A fitted model's guesses (not calculations).

[ML-HSE06 + spin-orbit coupling] ZnTe/Mg₀.₅₆₂₅Zn₀.₄₃₇₅Te heterojunction on CdTe(001) (remark: this method failed a lab check): conduction band offset of the second layer with respect to the first layer = 0.30 eV
[ML-HSE06 + spin-orbit coupling] Ga₀.₆₂₅In₀.₃₇₅As/In₀.₅₆₂₅Al₀.₂₅Ga₀.₁₈₇₅P heterojunction on GaAs(001) (remark: this method failed a lab check): conduction band offset of the second layer with respect to the first layer = 0.62 eV
[ML-HSE06 + spin-orbit coupling] Zn0.25Cd0.75Se/Al0.0625Ga0.9375Sb on GaSb(001) (remark: this method failed a lab check): conduction band offset of the second layer with respect to the first layer = 0.58 eV
[ML-HSE06 + spin-orbit coupling] Ga₀.₃₁₂₅Al₀.₆₈₇₅As/Al₀.₈₇₅Ga₀.₁₂₅As₀.₄₃₇₅Sb₀.₅₆₂₅ heterojunction on InP(001) (remark: this method failed a lab check): conduction band offset of the second layer with respect to the first layer = 0.25 eV
[ML-HSE06 + spin-orbit coupling] GaP₀.₆₂₅As₀.₃₇₅/AlAs heterojunction on GaAs(001) (remark: this method failed a lab check): conduction band offset of the second layer with respect to the first layer = -0.13 eV
[ML-HSE06 + spin-orbit coupling] AlAs0.25Sb0.75/Zn0.6875Mg0.3125Se on GaAs(110) (remark: this method failed a lab check): conduction band offset of the second layer with respect to the first layer = 0.23 eV
[ML-HSE06 + spin-orbit coupling] In₀.₂₅Al₀.₇₅As₀.₃₇₅P₀.₆₂₅/In₀.₄₃₇₅Al₀.₃₇₅Ga₀.₁₈₇₅P heterojunction on GaAs(001) (remark: this method failed a lab check): conduction band offset of the second layer with respect to the first layer = 0.11 eV
[ML-HSE06 + spin-orbit coupling] Ge₀.₃₇₅Si₀.₆₂₅/GaP₀.₄₃₇₅As₀.₅₆₂₅ heterojunction on GaAs(001) (remark: this method failed a lab check): conduction band offset of the second layer with respect to the first layer = 0.56 eV
[ML-HSE06 + spin-orbit coupling] GaP₀.₇₅As₀.₂₅/InP heterojunction on GaAs(001) (remark: this method failed a lab check): conduction band offset of the second layer with respect to the first layer = -0.30 eV
[ML-HSE06 + spin-orbit coupling] Ga₀.₁₂₅In₀.₈₇₅As/In₀.₇₅Al₀.₂₅As₀.₈₇₅Sb₀.₁₂₅ heterojunction on InP(001) (remark: this method failed a lab check): conduction band offset of the second layer with respect to the first layer = 0.33 eV
[ML-HSE06 + spin-orbit coupling] Ga₀.₇₅Al₀.₂₅As/AlAs heterojunction on GaAs(001) (remark: this method failed a lab check): conduction band offset of the second layer with respect to the first layer = -0.10 eV
[ML-HSE06 + spin-orbit coupling] Al₀.₀₆₂₅Ga₀.₉₃₇₅As₀.₅₆₂₅Sb₀.₄₃₇₅/AlAs heterojunction on GaSb(110) (remark: this method failed a lab check): conduction band offset of the second layer with respect to the first layer = 0.43 eV